Learned estimates of DFT results for materials that may not exist (not first-principles results).

We ran ML-DFT (r2SCAN) on melt-quenched amorphous Hf$_{17}$Si$_{11.3}$Zr$_5$O$_{66.7}$ (remark: a learned potential made the glass) and found that its ε(0) is 12.7.
We ran ML-r2SCAN+U on SrBi$_4$O$_9$ (P2/c) and found that its hole effective mass m$_h$* is 3.20 m_0.